To the reader: each result here is what a machine-learned model estimates the named functional would give, not a calculation or measurement. Some random noise has been added.

With surrogate HSE, the binding energy (positive if they attract) (between neutral defects) for the (Br$_{\mathrm{O}}$–Co$_{\mathrm{i}}$) defect complex in monoclinic HfO$_2$ is about -0.5 eV.
Next is the complex formed by substitutional Ga on the N site and a Cu interstitial (Ga_{N}–Cu_{i}) in orthorhombic disilicon dinitride oxide (Cmc21), where surrogate HSE puts the binding energy (positive if they attract) (between neutral defects) at 4.16 eV.
In the case of As occupying one Si site at the interface of SiGe(001) with an overlayer of La5Si3 (remark: an idealized interface), the interfacial segregation energy from surrogate r²SCAN is -1.7 eV.
The value we adopt for the surrogate HSE incremental interstitial binding energy of the H_i defect added to the Sn4V complex in α-Ge (remark: all defects neutral) is 1.35 eV.
Evaluating the bulk-to-interface segregation energy for Ga on a host lattice site at the interface of niobium digermanide (CrSi2 type) on silicon(111) (remark: an idealized interface) with surrogate r²SCAN gives -0.90 eV.
Checked the surrogate r2SCAN+rVV10 relaxed interfacial work of separation for the gold(111)-on-BaO-terminated cubic perovskite-type barium zirconate (001) interface carrying Al at 0.38 monolayer coverage (remark: this method failed a lab check: a work of adhesion's change between two substrates) and got 1.8 J m-2.
If you need the film-substrate work of separation (including relaxation, with the impurity remaining on the surface where it is more stable) for Cu3Au(111) on CrB-type vanadium monoboride (101) with a sheet density of 3.0e14 C atoms per cm² where the two meet (remark: not checked against measurements), surrogate r²SCAN gives 2.7 J m-2.
